{"formula": "Ba3P2Se8", "sg": "P2_1/c, no. 14", "case": "bromine substituting for selenium (BrSe)", "xc": "ML-hybrid DFT (HSE06)", "remark": "further charges may be stable", "transition level above valence band (+1/0) [eV]": 1.1}